Values estimated by a neural network (not first-principles results)

ML-r²SCAN+rVV10 gives PtTe₂/ML MoTe₂ an ideal work of separation (unrelaxed) of 0.28 J/m².

ML-r²SCAN+rVV10 predicts that monolayer α-In2Se3 (octahedral In down) on NiSi2(111) has an ideal work of separation (unrelaxed) of 0.80 J/m².

ML-r²SCAN+rVV10 gives monolayer α-In2Se3 (octahedral In down) on Au(110) an ideal work of separation (unrelaxed) of 0.87 J/m².

ML-r²SCAN+rVV10 predicts that RuAl (110)/ML PbI₂ has an ideal work of separation (unrelaxed) of 1.23 J/m².

ML-r²SCAN+rVV10 predicts that Pd (110)/ML ZrSe₃ has an ideal work of separation (unrelaxed) of 2.03 J/m².

ML-r²SCAN+rVV10 predicts that Zn (0001)/ML WSi₂N₄ has an ideal work of separation (unrelaxed) of 0.38 J/m².

ML-r²SCAN+rVV10 gives In (001)/ML WS₂ an ideal work of separation (unrelaxed) of 0.38 J/m².

ML-r²SCAN+rVV10 gives Y (0001)/ML GaTe an ideal work of separation (unrelaxed) of 3.02 J/m².

ML-r²SCAN+rVV10 predicts that monolayer PtS2 on NbN(100) has an ideal work of separation (unrelaxed) of 1.98 J/m².

ML-r²SCAN+rVV10 gives Sb (011̄2)/ML α-In₂Se₃ (octahedral In down) an ideal work of separation (unrelaxed) of 0.36 J/m².

ML-r²SCAN+rVV10 gives Ca₂N/ML ZrSe₂ an ideal work of separation (unrelaxed) of 1.97 J/m².

ML-r²SCAN+rVV10 gives Ni (100)/ML MoSe₂ an ideal work of separation (unrelaxed) of 1.44 J/m².

ML-r²SCAN+rVV10 gives Sb (0001)/ML BiOBr an ideal work of separation (unrelaxed) of 0.24 J/m².

ML-r²SCAN+rVV10 gives Rh (111)/ML WSSe (S side down) an ideal work of separation (unrelaxed) of 1.43 J/m².

ML-r²SCAN+rVV10 predicts that Ru (101̄1)/ML HfSe₂ has an ideal work of separation (unrelaxed) of 1.45 J/m².

ML-r²SCAN+rVV10 gives Ti₂CCl₂/ML HfS₂ an ideal work of separation (unrelaxed) of 0.24 J/m².